Estimates for ideal, clean interfaces

{"formula": "tetragonal BaTe3(100) with a cubic LaH2(111) overlayer", "xc": "ML-estimated r²SCAN+rVV10", "remark": "this method failed a lab check: work of separation", "ideal work of separation [J/m^2]": 2.02}
{"formula": "cubic Ba2MgWO6(100) with a bcc Li(100) overlayer", "xc": "ML-estimated r²SCAN+rVV10", "remark": "this method failed a lab check: work of separation", "ideal work of separation [J/m^2]": 1.49}
{"formula": "Pm-3m CuAu3(110) on Fm-3m Ni(100)", "xc": "ML-estimated r²SCAN+rVV10", "ideal work of separation [J/m^2]": 3.41}
{"formula": "rhombohedral GeTe(11-20) with a fcc Au(110) overlayer", "xc": "ML-estimated r²SCAN+rVV10", "remark": "this method failed a lab check: work of separation", "ideal work of separation [J/m^2]": 1.32}
{"formula": "tetragonal PrOCl(001) with a L12 HfIr3(111) overlayer", "xc": "ML-estimated r²SCAN+rVV10", "remark": "this method failed a lab check: work of separation", "ideal work of separation [J/m^2]": 0.79}
{"formula": "tetragonal Nb3B2(110) with a hexagonal AuSn(10-10) overlayer", "xc": "ML-estimated r²SCAN+rVV10", "ideal work of separation [J/m^2]": 3.06}
{"formula": "Pt3Sn(111)/PtSi(210) (MnP type) interface", "xc": "ML-estimated r²SCAN+rVV10", "remark": "this method has passed no lab check, and failed one on pairs that react", "ideal work of separation [J/m^2]": 2.86}
{"formula": "cubic YZn(110) with an A15 Nb3Au(110) overlayer", "xc": "ML-estimated r²SCAN+rVV10", "ideal work of separation [J/m^2]": 3.42}
{"formula": "tetragonal Cu2CdGeSe4(001) with a tetragonal Pb2ZrTiO6(110) [perovskite (100)] overlayer", "xc": "ML-estimated r²SCAN+rVV10", "ideal work of separation [J/m^2]": 0.82}
{"formula": "orthorhombic GeS(001) with a cubic NbRuSb(110) overlayer", "xc": "ML-estimated r²SCAN+rVV10", "ideal work of separation [J/m^2]": 1.48}
{"formula": "cubic LaSn3(100) with a monoclinic TaS3(10-1) overlayer", "xc": "ML-estimated r²SCAN+rVV10", "ideal work of separation [J/m^2]": 1.13}
{"formula": "hexagonal Dy(0001) with an α-Pt2Si(101) overlayer", "xc": "ML-estimated r²SCAN+rVV10", "ideal work of separation [J/m^2]": 3.86}